The numbers that follow are not calculations or measurements: all are machine-learned estimates of what the specified method would give. Some random noise has been added.

Property: dopant segregation energy; system: a single Li interstitial at the junction of Hf3Si2 and Si(111) (remark: an idealized interface); ML-r2SCAN value: -0.37 eV.
As for substitutional Se on the Si site at the Si(111) face beneath a layer of NbPt2 (remark: an idealized interface), the segregation energy (dopant energy at the best interface site minus that inside the semiconductor) with ML-r2SCAN comes out at -1.3 eV.
Within ML-r2SCAN, the interface segregation energy (lowest-energy interface site minus semiconductor bulk site) for a single O interstitial at the interface of YSi (CrB type) on Ge(001) (remark: an idealized interface) comes to -2.35 eV.
The value we adopt for the ML-r2SCAN interface segregation energy (lowest-energy interface site minus semiconductor bulk site) of one Sn atom in place of a host Si atom in the interfacial region of SrSi/Si(110) (remark: an idealized interface) is -0.8 eV.
Within the ML-r2SCAN approximation, the best-site segregation energy for the Al_Si substitutional defect at the buried interface of Pd2Si-covered SiGe(110) (remark: an idealized interface) takes the value -1.1 eV.
Checked the ML-r2SCAN interfacial segregation energy (energy at the preferred interface site, taking the semiconductor interior as zero) for a single Sb atom replacing Ge at the plane of contact between Tl and Ge(110) (remark: an idealized interface) and got -1.0 eV.
Evaluating the segregation energy (dopant energy at the best interface site minus that inside the semiconductor) for Te on the Si sublattice at the interface between Ca and Si(001) (remark: an idealized interface) with ML-r2SCAN gives -4.40 eV.
Checked the ML-r2SCAN dopant segregation energy (best interface site relative to the semiconductor interior, negative if the interface is preferred) for an interface between amorphous Y2Zr2O7 and Si3Ge(001) containing the B_Si substitutional defect (remark: an idealized interface; a learned potential made the glass) and got about -0.6 eV.
Applied to an interstitial Cl atom in the interfacial region of ZrGe/Si(111) (remark: an idealized interface), ML-r2SCAN gives the segregation energy (best interface site versus semiconductor bulk, negative values favour pile-up) as about -1.65 eV.
The bulk-to-interface transfer energy (dopant energy at the best interface site minus that in the semiconductor) obtained with ML-r2SCAN for Sb substituting for Si sitting between the PtGe2 (CaCl2 type) film and the Si(001) surface (remark: an idealized interface) is -0.90 eV.
The ML-r2SCAN data give the interfacial segregation energy (energy at the preferred interface site, taking the semiconductor interior as zero) for an extra Ni atom between lattice sites at the buried interface of Re (hcp)-covered Si(111) (remark: an idealized interface) as -1.9 eV.
The ML-r2SCAN value of the dopant segregation energy (positive if the dopant prefers the semiconductor interior to every interface site) for an extra Pt atom between lattice sites at the Si3Ge(001) face beneath a layer of amorphous Ga2O3 (remark: an idealized interface; a learned potential made the glass) is -0.42 eV.
[ML-r2SCAN] The interface segregation energy (referenced to the dopant inside the semiconductor, negative if the best interface site attracts it) for a single O interstitial at the interface of YGa6 on SiGe(110) (remark: an idealized interface) is -1.82 eV.
The ML-r2SCAN functional places the segregation energy per dopant atom for Sn occupying one Ge site at the interface that Ge(110) forms with In (remark: an idealized interface) at -0.1 eV.
Within the ML-r2SCAN approximation, the segregation energy per atom (most stable interface position minus a position inside the semiconductor) for substitutional As at the interface between EuSi2 and Si(001) (remark: an idealized interface) takes the value about -2.0 eV.
Checked the ML-r2SCAN dopant segregation energy (positive if the dopant prefers the semiconductor interior to every interface site) for CoSi2 (fluorite type) on Ge(110) with Cu at an interstitial site at the interface (remark: an idealized interface) and got -1.3 eV.
If ML-r2SCAN is used for an extra Sc atom between lattice sites at the interface between V (bcc) and Si(110) (remark: an idealized interface), the resulting interface segregation energy (lowest-energy interface site minus semiconductor bulk site) is about -2.98 eV.
We consider a single Sc interstitial at an interface site in the La/Si(001) stack (remark: an idealized interface), for which the ML-r2SCAN segregation energy (negative when the best interface site is more stable than a site inside the semiconductor) is -1.0 eV.
